Estimates, from a fitted model

# ML-estimated formation enthalpy [eV/atom]; ML-estimated volume per atom V₀ [Å³]; ML-estimated Young's modulus E [GPa]; ML-estimated thermal conductivity [W/(m K)]; ML-estimated bulk modulus B [GPa]
orthorhombic YbNdO$_{3}$ [Pnma], -3.75 14.1 184 3.09 150
SiAu$_{5}$, 0.00 16.5 66 36.9 140
YBrO, -3.31 20 66 3.88 43
CoAl7, -0.21 15.6 131 43.1 100
MnNb$_{2}$S$_{7}$, -0.97 20 61 2.59 44
Yb$_{6}$Ce$_{23}$, -0.06 36 31.0 7.8 19
Co$_{2}$VFe, -0.15 11.7 210 49.6 200
LiCdBr$_{3}$, -1.36 26 26.4 0.74 23
Mg$_{2}$Ir, -0.36 17.2 125 54 90
cesium tetrafluoroberyllate (Cs$_{2}$BeF$_{4}$), -3.32 19.8 25.3 1.01 22
Ga$_{21}$Ni$_{8}$, -0.31 15.0 144 41.8 110
Ba$_{2}$Ti$_{7}$O$_{18}$, -3.30 12.2 171 2.05 130
Li$_{3}$InN$_{2}$, -0.49 10.1 173 7.9 90
Ga$_{2}$Sn$_{2}$O$_{7}$, -2.04 11.2 236 6.9 200
AuI4Tl, -0.29 37 19.2 0.452 16
RuAg$_{2}$, 0.32 15.8 145 46.0 150
WHf2O6, -3.14 11.6 257 6.2 220
Au$_{3}$Pb, -0.03 19.2 53 35.4 100
La$_{2}$Si$_{17}$, -0.18 18.6 134 16.6 90
HfAl$_{0.39}$Ga$_{2.61}$, -0.44 16.9 176 34.8 110
Cu$_{2}$C, 0.46 11.0 153 25.9 140
trigonal Na$_{3}$V$_{2}$InO$_{8}$ [P$\bar{3}$m1], -2.31 13.4 81 2.53 63
EuI$_{3}$Cl$_{5}$, -1.12 34 14.8 0.83 12
Ca3Pd4, -0.68 21 77 66 76
Ba$_{9}$Si$_{3}$N$_{2}$, -0.53 34 32.8 0.59 28
Ba4DyO3F5, -3.86 19.0 88 1.57 73
monoclinic SbH$_{4}$NBr$_{6}$ [C2/c], -0.40 23 14.1 0.66 12
Li$_{15}$Sn$_{4}$, -0.42 17.8 45.4 5.7 27
Yb$_{4}$V$_{2}$O$_{11}$, -3.35 12.8 159 3.26 140
P6Br9N13, -0.03 22 21.4 3.55 13
MgSc$_{6}$H$_{4}$I$_{2}$O$_{11}$, -2.85 13.6 95 2.82 72
Cs$_{4}$In$_{9}$, -0.26 38 27.2 1.11 20